Machine-learning estimates, not calculations

| Formula | Method | Remark | W_sep [J/m2] |
|---|---|---|---|
| film of rhombohedral Bi(011̄2) on trigonal La₂O₂S(0001) | surrogate r2SCAN+rVV10 | this method failed a lab check: work of separation | 0.36 |
| CuZn(110)/Y₂O₃(110) interface | surrogate r2SCAN+rVV10 | this method failed a lab check: a work of adhesion's change between two substrates | 1.07 |
| film of NaTl-type LiGa(100) on cubic TaN(100) | surrogate r2SCAN+rVV10 | - | 1.64 |
| Pm-3m ThTe(111) on Pm-3m NbRh3(100) | surrogate r2SCAN+rVV10 | - | 3.84 |
| film of orthorhombic PbCl₂(101) on hexagonal Sc₂O₂S(0001) | surrogate r2SCAN+rVV10 | - | 0.36 |
| film of monoclinic BiSe₂(100) on trigonal SrZn₂As₂(101̄1) | surrogate r2SCAN+rVV10 | - | 0.64 |
| film of hexagonal Hf(101̄1) on tetragonal Ba₄Sb₂O(101) | surrogate r2SCAN+rVV10 | this method failed a lab check: work of separation | 1.32 |
| film of cubic Fe₄N(111) on trigonal ZrTe₂(0001) | surrogate r2SCAN+rVV10 | - | 1.44 |
| Cu₃Au(111)/Al-terminated Ti₃AlC₂(0001) interface | surrogate r2SCAN+rVV10 | this method has passed no lab check, and failed one on pairs that react | 3.09 |
| P213 CoSi(110) on Pnnm PtGe2(101) | surrogate r2SCAN+rVV10 | - | 2.31 |
| film of hexagonal Tc(0001) on monoclinic SrAl₄O₇(100) | surrogate r2SCAN+rVV10 | this method failed a lab check: work of separation | 1.07 |
| film of cubic CoSi(100) on MoSi2-type TaNi₂(001) | surrogate r2SCAN+rVV10 | - | 4.6 |
| film of tetragonal Ta₂Se(001) on hexagonal ZnO(101̄0) | surrogate r2SCAN+rVV10 | this method failed a lab check: work of separation | 0.62 |
| film of cubic GaAs(100) on trigonal MgBe₂N₂(0001) | surrogate r2SCAN+rVV10 | - | 0.62 |
| film of L12 VRh₃(100) on B₂₇-TiB(001) | surrogate r2SCAN+rVV10 | - | 5.17 |
| film of tetragonal Pd₄Se(100) on cubic ZnSe(110) | surrogate r2SCAN+rVV10 | this method failed a lab check: work of separation | 1.53 |